Estimates, from a fitted model

For the model, Sc3Si gets an ML-estimated electrical resistivity of 72 μΩ cm.
Key facts about Se₀.₈Co₀.₈₅Cd₀.₁₅Te (F-43m)
• ML-estimated Debye temperature: 220 K